A fitted model's guesses for known or invented materials

Formula	Functional	Remark	Valence offset (film less substrate) [eV]
tetragonal CuInS2 (110) covered by rhombohedral RbHoS2 (11-20)	ML-r2SCAN+rVV10 with HSE06 band edges	4f levels left out	-0.91
orthorhombic AlInN2 (110) [wurtzite (10-10)] covered by tetragonal BaWO4 (101)	ML-r2SCAN+rVV10 with HSE06 band edges	-	-2.50
orthorhombic ZnGeN2 (010) covered by rosiaite-type PbSb2O6 (10-11)	ML-r2SCAN+rVV10 with HSE06 band edges	-	-0.43
cubic PbTe (110) covered by monoclinic ZrSe3 (001), coincidence cell 3	ML-r2SCAN+rVV10 with HSE06 band edges	-	-0.80
monoclinic Al2O3 (100) covered by hexagonal InN (11-20)	ML-r2SCAN+rVV10 with HSE06 band edges	-	1.73
R-3m LaCuO2(01-12) on F-43m InP(110)	ML-r2SCAN+rVV10 with HSE06 band edges	-	-0.96
wurtz-stannite Cu2CdSiSe4 (010) covered by rock-salt MgO (100)	ML-r2SCAN+rVV10 with HSE06 band edges	-	-0.85
rhombohedral YOF (01-12) covered by cubic ZnSe (110), coincidence cell 2	ML-r2SCAN+rVV10 with HSE06 band edges	-	2.60
cubic MgAl2O4 (111) covered by orthorhombic antiperovskite Sr3SiO (100)	ML-r2SCAN+rVV10 with HSE06 band edges	-	4.59
Fm-3m K2Se(110) on R3m BaTiO3(11-20)	ML-r2SCAN+rVV10 with HSE06 band edges	-	1.61
orthorhombic TlF (100) covered by cubic CdF2 (111)	ML-r2SCAN+rVV10 with HSE06 band edges	-	-3.04
orthorhombic Sr2Ta2O7 (010) covered by cubic PbSe (110)	ML-r2SCAN+rVV10 with HSE06 band edges	-	3.17
cubic BaSe (100) covered by cubic CdTe (110)	ML-r2SCAN+rVV10 with HSE06 band edges	-	0.61
perovskite CaSnO3 (001) covered by rhombohedral CaCN2 (11-20)	ML-r2SCAN+rVV10 with HSE06 band edges	-	1.47
rock-salt MgO (100) covered by cubic YNiBi (110)	ML-r2SCAN+rVV10 with HSE06 band edges	-	4.07
SnSe (100) [Pnma] covered by tetragonal PbTiO3 (210)	ML-r2SCAN+rVV10 with HSE06 band edges	-	-1.50
rhombohedral SrNiF6 (11-20) covered by orthorhombic Au2O3 (010)	ML-r2SCAN+rVV10 with HSE06 band edges	-	2.22
R-3m Bi2Te2S(0001) on Fm-3m NdN(100)	ML-r2SCAN+rVV10 with HSE06 band edges	4f levels left out	-0.75
R-3m TlBiS2(0001) on R-3c Al2O3(01-12)	ML-r2SCAN+rVV10 with HSE06 band edges	-	3.50
R-3m BaTiF6(10-10) on P63/mmc WSe2(0001)	ML-r2SCAN+rVV10 with HSE06 band edges	-	-5.48
skutterudite IrAs3 (100) covered by PbFCl-type LaSF (001)	ML-r2SCAN+rVV10 with HSE06 band edges	-	-2.56
P63/mmc CuScO2(11-22) on F-43m GaP(110)	ML-r2SCAN+rVV10 with HSE06 band edges	-	-0.64
P42/nmc HfO2(100) on P213 RuSi(100)	ML-r2SCAN+rVV10 with HSE06 band edges	-	-3.57
Fm-3m LiCl(100) on C2/m MnPS3(001)	ML-r2SCAN+rVV10 with HSE06 band edges	-	-1.16
R-3c RhF3(10-14) on Fm-3m LaN(100)	ML-r2SCAN+rVV10 with HSE06 band edges	-	-1.26
cubic CdS (100) covered by rhombohedral RbSmO2 (0001), coincidence cell 2	ML-r2SCAN+rVV10 with HSE06 band edges	4f levels left out	1.46
cubic Si (111) covered by hexagonal perovskite Ba5Ta4O15 (0001)	ML-r2SCAN+rVV10 with HSE06 band edges	-	-1.16
P312 SrGeTeO6(0001) on Fd-3m Si(100)	ML-r2SCAN+rVV10 with HSE06 band edges	-	-2.08
tetragonal InGaAs2 (100) [zincblende (110)] covered by tetragonal BaMoO4 (112)	ML-r2SCAN+rVV10 with HSE06 band edges	-	-4.05
cubic GaAs (110) covered by orthorhombic BeSiN2 (100)	ML-r2SCAN+rVV10 with HSE06 band edges	-	-2.27
cubic ZrO2 (111) covered by cubic PbTe (111)	ML-r2SCAN+rVV10 with HSE06 band edges	-	3.67
tetragonal SnO2 (110) covered by cubic Ar (111)	ML-r2SCAN+rVV10 with HSE06 band edges	-	-2.14